ML estimates for possibly hypothetical materials

ML-r2SCAN+rVV10 with HSE06 band edges run on interface between Pd(111) and CdF2(110) finished: n-type barrier height = 1.44 eV
ML-r2SCAN+rVV10 with HSE06 band edges run on As2Se3(010) contacted by WN(10-12) (remark: this method failed a lab check) finished: n-type barrier height = 1.37 eV
ML-r2SCAN+rVV10 run on N3SeO2F (Cc), (010) face finished: ionization energy = 7.63 eV
ML-DFT (r2SCAN) run on YCuSe2 (P3m1), neutral vacant copper site, copper-rich environment finished: E_f = 0.13 eV
ML-r2SCAN+rVV10 run on In4Ge3O12 (P-1), (010) face finished: surface energy σ = 1.30 J/m2
ML-DFT (r2SCAN) run on wolfram, dilute solid solution of copper finished: heat of solution ΔH_sol from the pure element = 1.63 eV
ML-r2SCAN with HSE06 band edges run on VSn2 on O-terminated diamond(001) (remark: this method failed a lab check) finished: n-type barrier height = 3.29 eV
ML-r2SCAN+rVV10 run on CsNbTe3 (Cmc2_1) finished: predicted electronic band gap = 0.00 eV